These calculated values have been blurred a little, so none is exact

[approximate HSE06] diamond cubic Si in Fd-3m, nearest-neighbor pair of In at a Si site and Au replacing a Si atom: binding energy at E_F = mid-gap = 1.17 eV
[approximate HSE06] rutile TiO2, Mg on the Ti sublattice with Ga at a site normally held by Ti as its nearest neighbour (remark: sensitive to the host's soft mode; the host may rearrange around Ga_Ti–Mg_Ti(+2)): binding energy for Ga_Ti(+1) + Mg_Ti(0) + h⁺ → Ga_Ti–Mg_Ti(+2) = 0.21 eV
[approximate HSE06] alpha-Al2O3, vacancy left by a missing Al atom directly beside one Y atom in place of a host Al atom (remark: Y_Al–v_Al can rearrange into a lower defect; v_Al can rearrange into a lower defect): binding energy (positive if they attract) (Y_Al(0) + v_Al(0) → Y_Al–v_Al(0)) = 1.12 eV
[approximate HSE06] ZnTe in F-43m, Cl on Te's site next to N on Te's site: neutral complex dissociation energy = 2.59 eV